Task: estimate the ML-r2SCAN meta-GGA result for Ni with O in solid solution (850 K).
Answer: free energy of segregation to grain boundaries -1.27 eV

Q: What does ML-r2SCAN meta-GGA give for Pt with Ti in solid solution (450 K)?
A: The free energy of segregation to grain boundaries is -0.01 eV.

Task: estimate the ML-r2SCAN meta-GGA result for Tc in Cu at 900 K.
Answer: free energy of segregation to grain boundaries -0.29 eV

Q: What does ML-r2SCAN meta-GGA give for Au with Os in solid solution (650 K)?
A: The free energy of segregation to grain boundaries is -0.10 eV.

Task: estimate the ML-r2SCAN meta-GGA result for Ta with Al in solid solution (700 K).
Answer: free energy of segregation to grain boundaries -0.63 eV

Q: What does ML-r2SCAN meta-GGA give for Hf in Al at 600 K?
A: The free energy of segregation to grain boundaries is -0.33 eV.

Task: estimate the ML-r2SCAN meta-GGA result for Pt with Os in solid solution (850 K).
Answer: free energy of segregation to grain boundaries 0.02 eV

Q: What does ML-r2SCAN meta-GGA give for Al with F in solid solution (550 K)?
A: The free energy of segregation to grain boundaries is -0.76 eV.